Estimates, from a fitted model

compound | ML-estimated work function [eV]
TlEr0.2Sb0.8Te2: 4.75
Sm2CdGe2: 3.72
La0.44Sr0.56B6: 2.61
SnSb2H5CCl3 [Pm-3m]: 4.73
OH6NSnF3 [Pm-3m, cubic]: 4.89
AgClSeS: 5.55
Li0.07Zn0.8Ge1.2Ga0.93N3: 5.25
TaAg3S4 [P-43m, cubic]: 5.26
Zn0.59Sn1.41N2 [P63mc, hexagonal]: 4.61
InAs0.4Gd0.6Se3: 4.89
Cu2SeSr5Te6: 4.17
Co0.45Mn2.55O6Te: 5.21
RbSb0.97Bi0.03O2: 3.98
ZrAu: 4.24
Ho0.5Pr0.5: 3.03
ErSn0.7Ge1.3: 4.18
CuSnON: 5.11
Ag7Pb: 4.30
Pt0.5Pd0.5MnP: 4.49